Surrogate-model predictions

estimated HSE gives Ni migration by the interstitial mechanism in Ga2O3 (C2/m) (β-phase, charge +3) a migration barrier of 0.61 eV.
ML-predicted HSE gives Ta migration by the interstitial mechanism in HfSiO4 (I41/amd) (zircon-type, charge +1) a migration barrier of 0.73 eV.
ML-HSE gives a Mn substitutional on Al complexed with a K substitutional on Al (MnAl–KAl) in alpha-aluminum(III) oxide an E_b for K_Al^{×} + Mn_Al^{•} -> (K_Al–Mn_Al)^{•} (positive means attraction) of 1.17 eV.
ML-r²SCAN gives diffusion of interstitial Ag in tetragonal zirconium(IV) oxide (q = +1) a migration barrier of 1.7 eV.
ML-HSE gives Na on Sn's site next to Te on O's site in rutile SnO2 (P42/mnm) an E_b for Na_Sn^{•} + Te_O^{••} -> (Na_Sn–Te_O)^{•••} (positive means attraction) of 5.93 eV.
ML-predicted r²SCAN predicts that Co migration by the interstitial mechanism in HfO2 (Pca21) (polar orthorhombic, charge +1) has a migration barrier of 2.19 eV.
ML-predicted HSE predicts that an interstitial Li atom complexed with a Cl substitutional on N (Li_i–Cl_N) in GaN (gallium mononitride) has an E_b for Cl_N^{••} + Li_i^{•} -> (Cl_N–Li_i)^{•••} (positive means attraction) of -0.85 eV.
ML-estimated HSE gives a Zr substitutional on Si complexed with a Ti substitutional on Si (ZrSi–TiSi) in 4H-carborundum (remark: shallow levels aren't counted) a (0/−) acceptor level above the valence band of 2.85 eV.
surrogate HSE gives a N substitutional on O complexed with an As substitutional on O (NO–AsO) in MgO (magnesium monoxide) (remark: shallow levels aren't counted) a (−/2−) double acceptor level above the valence band of 3.71 eV.
surrogate HSE predicts that an O substitutional on S complexed with a Mg substitutional on Mo (OS–MgMo) in 2H-moly disulfide has an E_b for Mg_Mo^{×} + O_S^{×} -> (Mg_Mo–O_S)^{×} (positive means attraction) of 0.86 eV.
ML-HSE predicts that an interstitial vanadium atom complexed with an interstitial C atom in Si (elemental silicon) has an E_b for C_i′ + vanadium_i^{×} -> (C_i–vanadium_i)′ (positive means attraction) of 2.24 eV.
ML-predicted HSE gives a Zr antisite on the O site complexed with a B substitutional on Zr (ZrO–BZr) in zircon (ZrSiO4) (remark: shallow levels aren't counted) a (2−/3−) triple acceptor level above the valence band of 5.98 eV.
surrogate HSE gives a S substitutional on O complexed with a Ni substitutional on In (SO–NiIn) in cubic diindium trioxide an E_b for Ni_In′ + S_O^{×} -> (Ni_In–S_O)′ (positive means attraction) of 0.69 eV.
ML-estimated r²SCAN gives diffusion of interstitial vanadium in AlN (aluminium nitride) (q = +1) a migration barrier of 2.39 eV.
ML-predicted HSE predicts that a Re substitutional on W complexed with a F substitutional on Se (ReW–FSe) in 2H-tungsten(IV) selenide has an E_b for F_Se′ + Re_W^{×} -> (F_Se–Re_W)′ (positive means attraction) of 0.59 eV.
surrogate HSE predicts that As on Zn's site next to N on Te's site in ZnTe (F-43m) (remark: shallow levels aren't counted) has a (0/2−) transition level above the valence band of 1.56 eV.